# Estimates from a network trained on simulations for possibly hypothetical materials (not calculations)

Ce2V18SbAs2 (P4/nmm, tetragonal) / ML-r2SCAN+rVV10 / E_coh: 5.00 eV atom⁻¹
CaGa2SO6 (C2/c, monoclinic) / ML-r2SCAN / effective mass of the electron polaron: 2.77 m_e
Ca4FeTaO8(010) slab (Cmmm, orthorhombic), from the bulk band edges / ML-HSE06 / electron affinity (EA): 1.57 eV
melt-quenched amorphous silicon-carbon-oxygen-hydrogen (18 at.% Si, 47 at.% C, 12 at.% O and 23 at.% H, mass density 2.479 g cm⁻³) / ML-r2SCAN+rVV10 (remark: a learned potential made the glass; the potential biases the coordination) / average atomic coordination: 3.5
KScS2 (R-3m, rhombohedral) / ML-r2SCAN shifted to the HSE06 gap with spin–orbit coupling / n⊥c (λ = 589 nm): 2.49
Zn11Ga9B8Rh9 (P-31m, trigonal) / ML-r2SCAN / electronic density of states N(EF) with SO coupling: 0.210 per eV per atom
Ca2MnBiO6 (C2/m, monoclinic) / ML-r2SCAN / estimated SOC-corrected minimum direct gap: 0.92 eV
ScSbO4 (P2_1/c, monoclinic) / ML-GW (G₀W₀@r2SCAN) / estimated minimum direct band gap: 4.81 eV